formula & symmetry & case & method & E$_{vac}$ − E$_{VBM}$ [eV] \\
\hline
(221)-oriented Au$_3$VSe$_4$ surface & No. 215 & from the bulk band edges & ML-hybrid DFT (HSE06) & 5.27 \\